Estimates for ideal, clean interfaces

## I4/mcm TiSb2(112) on P63/mmc Ru(10-11)
ML-predicted r2SCAN+rVV10 results
work of separation per unit area: 3.68 J/m²

## CuInSe2(101) covered by BaAl2Te4(100)
ML-predicted r2SCAN+rVV10 results
work of separation per unit area: 0.23 J/m²

## Fm-3m YB12(110) on P-4m2 AlInAs2(100) [zincblende (110)]
ML-predicted r2SCAN+rVV10 results
remark: this method failed a lab check: work of separation
work of separation per unit area: 1.92 J/m²

## Fm-3m Au(100) on Pm-3m ZrIr3(100)
ML-predicted r2SCAN+rVV10 results
work of separation per unit area: 3.88 J/m²